Surrogate-model predictions

| Crystal | Case | Method | Result |
|---|---|---|---|
| 4H-SiC | O interstitial beside Zn replacing a Si atom | ML-HSE06 | pair binding energy (Zn_Si(0) + O_i(0) → Zn_Si–O_i(0)) 1.44 eV |
| monoclinic HfO2 | K_Hf-Sn_Hf pair | ML-predicted HSE06 | energy gain upon K_Hf(+1) + Sn_Hf(0) → K_Hf–Sn_Hf(+1) 0.47 eV |